Estimated by a model fitted to DFT

| Crystal | Theory | Remark | Result |
|---|---|---|---|
| orthorhombic LaAsTe(101) grown on tetragonal Cu2CdSnS4(001) | ML-predicted r2SCAN+rVV10 | - | work per unit area to separate the interface into two free surfaces 0.5 J/m^2 |
| 413 MAX phase AlTi4N3(0001) grown on B2 ErMg(111) | ML-predicted r2SCAN+rVV10 | - | work per unit area to separate the interface into two free surfaces 3.2 J/m^2 |
| cubic Ir3Ge7(110) grown on orthorhombic YF3(010) | ML-predicted r2SCAN+rVV10 | this method failed a lab check: work of separation | work per unit area to separate the interface into two free surfaces 0.5 J/m^2 |
| Fd-3m Y2Ti2O7(100) on Fd-3m ZnAl2S4(100) | ML-predicted r2SCAN+rVV10 | - | work per unit area to separate the interface into two free surfaces 1.5 J/m^2 |
| R-3m Bi4Se3(0001) on R-3m SnSb2Te4(0001) | ML-predicted r2SCAN+rVV10 | this method failed a lab check: work of separation | work per unit area to separate the interface into two free surfaces 0.4 J/m^2 |
| cubic Mo3Ge(100) grown on trigonal MgI2(0001) | ML-predicted r2SCAN+rVV10 | this method failed a lab check: work of separation | work per unit area to separate the interface into two free surfaces 0.6 J/m^2 |
| Ca-ended CaSnO3(010) (orthorhombic perovskite type)/AgMg(110) interface | ML-predicted r2SCAN+rVV10 | this method failed a lab check: a work of adhesion's change between two substrates | reversible work per unit area to separate the interface into two free surfaces 1.1 J/m^2 |
| hexagonal PdTe(10-11) grown on B2 HoMg(110) | ML-predicted r2SCAN+rVV10 | - | work per unit area to separate the interface into two free surfaces 2.6 J/m^2 |
| hexagonal Ti2InN(0001) grown on hexagonal GaN(0001)A | ML-predicted r2SCAN+rVV10 | this method failed a lab check: work of separation | work per unit area to separate the interface into two free surfaces 4.9 J/m^2 |
| cubic ScPt(110) grown on trigonal CaZn2As2(10-11) | ML-predicted r2SCAN+rVV10 | this method failed a lab check: work of separation | work per unit area to separate the interface into two free surfaces 1.3 J/m^2 |
| NiAl(110) on BaO-ended BaTiO3(001) (cubic perovskite structure) | ML-predicted r2SCAN+rVV10 | this method failed a lab check: a work of adhesion's change between two substrates | reversible work per unit area to separate the interface into two free surfaces 0.7 J/m^2 |
| NiSi2(110) (fluorite type)/Na(110) interface | ML-predicted r2SCAN+rVV10 | this method has passed no lab check, and failed one on pairs that react | reversible work per unit area to separate the interface into two free surfaces 1.4 J/m^2 |
| D022 NbGa3(101) grown on cubic Nb3Ge(111) | ML-predicted r2SCAN+rVV10 | - | work per unit area to separate the interface into two free surfaces 3.9 J/m^2 |
| LaOBr(001) (matlockite type)/Na(110) interface | ML-predicted r2SCAN+rVV10 | this method failed a lab check: a work of adhesion's change between two substrates | reversible work per unit area to separate the interface into two free surfaces 0.3 J/m^2 |
| P4/mmm TaRu(110) on P4/mmm BaNb7O9(001) | ML-predicted r2SCAN+rVV10 | - | work per unit area to separate the interface into two free surfaces 2.4 J/m^2 |
| ZrO2(210) (polar orthorhombic hafnia structure)/Li(110) interface | ML-predicted r2SCAN+rVV10 | this method failed a lab check: a work of adhesion's change between two substrates | reversible work per unit area to separate the interface into two free surfaces 1.5 J/m^2 |